# Estimates from a network trained on simulations (not calculations)

crystal, method, rigid work of separation [J/m²]
CoSi₂(110)/ML ZrS₂, ML-r²SCAN+rVV10, 0.8
monolayer ZrSe2 on Zn(10-10), ML-r²SCAN+rVV10, 0.5
monolayer WS2 on Y(0001), ML-r²SCAN+rVV10, 1.8
monolayer HfSe2 on TiS2, ML-r²SCAN+rVV10, 0.2
TiN(110)/ML MoSSe (S side down), ML-r²SCAN+rVV10, 1.4
Au(100)/ML PtTe₂, ML-r²SCAN+rVV10, 1.1
HfN(100)/ML WSi₂N₄, ML-r²SCAN+rVV10, 0.7
Co(0001)/ML h-BN, ML-r²SCAN+rVV10, 0.9
NbN(100)/ML InSe, ML-r²SCAN+rVV10, 1.5
NbC(100)/ML HfSe₂, ML-r²SCAN+rVV10, 0.8
WSi₂(110)/ML BiOCl, ML-r²SCAN+rVV10, 0.5
Pt(111)/ML SnO, ML-r²SCAN+rVV10, 2.4
ZrSiS/ML PtTe₂, ML-r²SCAN+rVV10, 0.3
Rh(111)/ML SnS, ML-r²SCAN+rVV10, 2.0
monolayer MoSSe (S side down) on VS2, ML-r²SCAN+rVV10, 0.3
Ir(111)/ML HfSe₂, ML-r²SCAN+rVV10, 1.1
monolayer SnO on PdBi2, ML-r²SCAN+rVV10, 0.3
Pb(111)/ML MoTe₂, ML-r²SCAN+rVV10, 0.4
Zn(0001)/ML InSe, ML-r²SCAN+rVV10, 0.3
monolayer MoS2 on ZrSiTe, ML-r²SCAN+rVV10, 0.3
monolayer HfS2 on Mg(10-10), ML-r²SCAN+rVV10, 0.8
TaC(100)/ML PdSe₂, ML-r²SCAN+rVV10, 1.5
Y(101̄0)/ML Bi₂Te₃, ML-r²SCAN+rVV10, 4.3
Rh(110)/ML TiS₃, ML-r²SCAN+rVV10, 3.1
monolayer MoTe2 on ZrN(100), ML-r²SCAN+rVV10, 1.2
Td-MoTe₂/ML Bi₂Te₃, ML-r²SCAN+rVV10, 0.3
Sc(101̄0)/ML WSe₂, ML-r²SCAN+rVV10, 2.0
monolayer MoSe2 on AuAl2(111), ML-r²SCAN+rVV10, 0.6
Ag(111)/ML ZrNCl, ML-r²SCAN+rVV10, 0.4
monolayer SnS2 on Zn(0001), ML-r²SCAN+rVV10, 0.5
CoSi₂(110)/ML MoSe₂, ML-r²SCAN+rVV10, 0.7